# Learned estimates of DFT results for materials that may not exist (not simulated directly)

We ran ML-r²SCAN on Br2Eu7F12 (P-6) and found that its volume scaling exponent of the magnetic moment is 0.0.